Machine-learning estimates, not calculations

Formula  Space group  Case  Functional  Remark  Result
InGaZnO4  P2/m  Al on Zn's site next to Hf on Zn's site, an ordered alloy  surrogate HSE06  -  binding energy (energy cost of separating the pair) for (Al_Zn–Hf_Zn)³⁺ formed from Al_Zn⁺ + Hf_Zn²⁺ -0.51 eV
4H-carborundum  -  defect pair of N at an interstitial site and substitutional Cl on the C site (N_i–Cl_C)  surrogate HSE06  -  binding energy (energy cost of separating the pair) for (Cl_C–N_i)²⁺ formed from Cl_C²⁺ + N_i⁰ 2 eV
Al2O3  R-3c  C migration by the interstitial mechanism, corundum, charge +2  estimated r2SCAN  -  migration barrier 2.9 eV
ZnO  P63mc  La migration by the vacancy mechanism, wurtzite, on Zn's site, paired with a vacancy of Zn, charge -1  surrogate r2SCAN  -  migration barrier 1.61 eV
beta-trisilicon tetranitride  -  defect pair of substitutional C on the Si site and substitutional C on the Si site (CSi–CSi)  ML-predicted HSE06  -  binding energy (energy cost of separating the pair) for (C_Si–C_Si)²⁻ formed from C_Si²⁻ + C_Si⁰ 1.55 eV
alpha-quartz silicon(IV) oxide  -  defect pair of substitutional Na on the Si site and substitutional F on the O site (NaSi–FO)  estimated HSE06  -  binding energy (energy cost of separating the pair) for neutral pair from neutral constituents 7.05 eV
beta-Ga2O3  C2/m  Zr on Ga's site next to interstitial Cl  ML-predicted HSE06  shallow levels aren't counted  E(2+/+) - E_VBM 2.29 eV
zinc-blende ZnSe  -  defect pair of N at an interstitial site and substitutional Y on the Zn site (N_i–Y_Zn)  estimated HSE06  shallow levels aren't counted  E_CBM - E(2+/+) 2.36 eV